* aluminum (001) on top of quartz-structured silica (0001): ML-r2SCAN+rVV10 with HSE06 band edges Schottky barrier to the conduction band 2.34 eV
* AlDySrO4 (I4mm), vacancy-mediated Al self-diffusion, ion charge: 2, path: the easiest: ML-r2SCAN on a learned potential's paths diffusion energy barrier 2.96 eV
* amorphous SiO2/HfO2 with an oxide layer of 75% Eu and 25% Nd: ML-DFT-r2SCAN (remark: a learned potential made the glass; this method failed a lab check; the HfO2 is largely crystalline) threshold voltage shift -0.445 V
* Si0.21875Ge0.78125/GaAs0.125P0.5625Sb0.3125 on Si(001): ML-HSE06 + spin-orbit coupling (remark: this method failed a lab check) VBO (Si0.21875Ge0.78125 − GaAs0.125P0.5625Sb0.3125) 0.11 eV
* MgS (Fm-3m), Cl on S's site: ML-DD-RSH-CAM (remark: further charges may be stable) transition level ε(+1/0) measured from the VBM 4.27 eV
* CaAl2O7B2 (R-3c), substitutional La impurity at the Ca site (La(Ca)): ML-DFT-HSE06 (remark: further charges may be stable) transition level ε(+1/0) measured from the VBM 5.90 eV
* Ba5Dy8Zn4O21 (P21): ML-DFT-r2SCAN static dielectric constant κ 20.2
* Fe4(Te2O4)(PO4)2·2H2O (P21/c): ML-r2SCAN+U+rVV10 predicted band gap E_g 2.32 eV
* 67ZnO·28SnO2·5WO3 glass: ML-r2SCAN+rVV10 (remark: a learned potential made the glass) Young's modulus 104 GPa
* LuBi7Ti16O44 (Pmma): ML-DFT-r2SCAN (remark: without LO-TO splitting) highest Γ-point phonon frequency 894 cm-1
* Al3BeMo2PS5 (R3m): ML-DFT-r2SCAN predicted band gap E_g 1.02 eV
* Al12Si76N7H5 glass (2.689 g/cc): ML-r2SCAN+rVV10 (remark: a learned potential made the glass) formation energy relative to the pure elements 0.07 eV/atom
* Ge52As16Te32 glass: ML-r2SCAN+rVV10 (remark: a learned potential made the glass) mass density 5.37 g/cm³
* junction between gallium phosphide and gallium arsenide, (001) orientation, at the in-plane lattice constant of GaP: ML-HSE06 + spin-orbit coupling (remark: this method failed a lab check) CBO (GaAs − GaP) -0.07 eV
* CaTl2SiO4 (C2221): ML-r2SCAN+rVV10 formation enthalpy -2.32 eV/atom
* C26H20Cd2N4O18 (P-1): ML-r2SCAN+rVV10 m_h* 9.8 m0
* scandium oxide (100)/magnesium stannide (111): ML-r2SCAN+rVV10 with HSE06 band edges VBO (Sc2O3 − Mg2Sn) -4.66 eV
* Zr3MgCeN6 (P4/ncc): ML-r2SCANh static dielectric constant κ 61.1
* RuWV14 (Cmmm), diffusion of interstitial Ru, path: the easiest: ML-r2SCAN on a learned potential's paths diffusion energy barrier 0.64 eV
* β-Al1.5In0.5O3/β-Al0.75Ga1.25O3 on β-Al0.5Ga1.5O3(−201): an ML model of a dielectric-dependent hybrid + spin-orbit coupling (remark: this method failed a lab check) VBO (β-Al1.5In0.5O3 − β-Al0.75Ga1.25O3) 0.12 eV
* AlGaN2 (10-10) contacted by vanadium diboride: ML-r2SCAN with HSE06 band edges (remark: this method failed a lab check) Schottky barrier to the conduction band 1.71 eV
* Zr on InAlP2(110): ML-DFT-r2SCAN γ_int -1.80 J m-2
* hafnium tritelluride (001) on t-HfO2 (001): ML-r2SCAN+rVV10 with HSE06 band edges (remark: this method failed a lab check) Schottky barrier to the conduction band 2.65 eV
* TiSr6O8 (Fm-3m), substitutional Ni impurity at the Ti site (Ni(Ti)): ML-DFT-HSE06 (remark: further charges may be stable) transition level ε(+1/0) measured from the VBM 0.45 eV